ML-RPBE predicts that the (10-10) surface of Ti2Nb2SiB6 in P-6m2 has an adsorption energy of H by RPBE of -0.68 eV.
ML-DFT-r2SCAN gives the (221) CuSn surface in Pm-3m an adsorption energy of O by r2SCAN of 0.73 eV.
ML-RPBE predicts that the (116) Ca2Pt7AlZn3 surface in I-4m2 has an adsorption energy of CO by RPBE of -1.43 eV.
ML-RPBE gives the (20-21) ScZn6Si4 surface in P-6m2 an adsorption energy of CO by RPBE of -0.55 eV.